Estimates, from a fitted model

# ML-estimated hardness [GPa]; ML-estimated Debye θ [kelvins]
Bi2Zn2Yb: 1.70, 164
Ce0.1Al0.9N: 17.8, 789